# Values estimated by a neural network for known or invented materials (not simulated directly)

formula; space group; system; method; remark; (0/-) charge transition level above the VBM [eV]
Ruddlesden–Popper Zr₂Ba₃O₇; -; point defect Nb_Zr; ML-DD-RSH-CAM; further charges may be stable; 5.26
SnZn₂SiN₄; Pmn2₁, No. 31; point defect C_N; ML-hybrid DFT (HSE06); further charges may be stable; 1.27
GaBi₂₅O₃₉; P1, No. 1; point defect Mg_Ga; ML-hybrid DFT (HSE06); further charges may be stable; 0.38
K₂ZnSbS₄H; P1̄, No. 2; point defect N_S; ML-hybrid DFT (HSE06); further charges may be stable; 1.41
BeGeAsP; I2₁2₁2₁, No. 24; point defect V_P; ML-r2SCAN with HSE06 band edges; further charges may be stable; 0.84
Y₂Mo₃O₁₂ (yttrium molybdate); Pba2, No. 32; point defect Hᵢ; ML-hybrid DFT (HSE06); further charges may be stable; 4.78
Mg2SiO4; Cmc21; Li on Mg's site; ML-r2SCAN with HSE06 band edges; further charges may be stable; 1.42
Ge5Si11; Cm; Al on Ge's site; ML-DD-RSH-CAM; further charges may be stable; 0.01
RhAlO₂F₂; P2₁2₁2₁, No. 19; point defect Se_F; ML-hybrid DFT (HSE06); further charges may be stable; 2.25
AgW₂O₉Sb; P2₁2₁2₁, No. 19; point defect V_Sb; ML-hybrid DFT (HSE06); further charges may be stable; 0.85
Cd₅Te₄Se; P3m1, No. 156; point defect Ni_Te; ML-hybrid DFT (HSE06); further charges may be stable; 0.84
MgSr₂CaSi₂O₈; P3̄m1, No. 164; point defect Li_Sr; ML-r2SCAN with HSE06 band edges; further charges may be stable; 1.39
Cd3ZnTe4; I-42m; Li on Zn's site; ML-hybrid DFT (HSE06); further charges may be stable; 0.04
MgTa2MnV2S12; P-1; F on S's site; ML-hybrid DFT (HSE06); further charges may be stable; 0.95
BiB₃O₆ (BiBO); C2/c, No. 15; point defect Biᵢ; ML-hybrid DFT (HSE06); further charges may be stable; 4.04
BaSbO₂Cl; Cmcm, No. 63; point defect C_Sb; ML-hybrid DFT (HSE06); further charges may be stable; 1.71